Values estimated by a neural network for real and hypothetical materials:

At the ML-DFT-r2SCAN level, melt-quenched amorphous Mg0.58La0.34Nb0.08O0.66N0.42 (remark: a learned potential made the glass) shows a static dielectric constant of 20.2.
At the ML-DFT-r2SCAN level, Co14Cu35Ni12Mo [C2] shows a bulk modulus of 186 GPa.
According to ML-DFT-r2SCAN, tetragonal VPd9Ag2 [P4/mmm] has a plasma frequency of 3.65 eV.
According to ML-r2SCAN+rVV10 with HSE06 band edges, WS2(0001) grown on RuTe2(111) has a valence offset (film less substrate) of 0.35 eV.
At the ML-r2SCAN+rVV10 level, melt-quenched amorphous ZnO–Ga2O3–In2O3 (83.7 mol% ZnO, 8.1 mol% Ga2O3, 8.1 mol% In2O3) (remark: a learned potential made the glass) shows a Young's modulus of 95 GPa.
According to ML-DFT-r2SCAN, the a-SiO2/a-HfO2 heterostructure with a ternary oxide interlayer of 50 cation% Sr and 50 cation% Li at a cation sheet density of 3.6×10¹⁴ cm⁻² (remark: a learned potential made the glass; this method failed a lab check; the HfO2 is largely crystalline) has a threshold shift of -1.055 V.
At the ML-r2SCAN with HSE06 band edges level, Te at the As position (TeAs) in cubic Mg3Si6As8 [P4332] (remark: further charges may be stable) shows a transition level above valence band (+1/0) of 1.88 eV.
According to ML-r2SCAN+rVV10, tetragonal ordered SiTe1.25Se0.75 [I-4] has a bulk modulus of 11.9 GPa.
According to ML-r2SCAN+rVV10, without spin-orbit coupling, averaged at 300 K, over all directions, monoclinic KYTiO4 [P21/c] has a mean hole mass of 4.3 mₑ.
At the ML-DFT-r2SCAN level, an isolated P impurity in face-centered cubic Zr shows a heat of solution from its element of -1.54 eV.
At the ML-r2SCAN+rVV10 level, ML PdS2 in contact with Au(111) shows a unrelaxed work of separation of 0.69 J/m².
According to ML-DFT-r2SCAN, tetragonal Ag3I2F [I4/mmm] has a hole mass of 0.86 m_e.
At the ML-r2SCAN+rVV10 level, monoclinic K2MnZr2S6 [C2/m] shows a shear modulus of 25.3 GPa.
At the ML-DFT-r2SCAN level, orthorhombic MnAlGe2 [Cmcm] shows a shear modulus of 55 GPa.
At the ML-r2SCAN+rVV10 with HSE06 band edges level, CaF2(111) grown on MgO(100) shows a valence offset (film less substrate) of -3.55 eV.
According to ML-r2SCAN+rVV10, melt-quenched amorphous Hf44Ge15Sb41 (at.%) (remark: a learned potential made the glass) has a density of 9.86 g/cm³.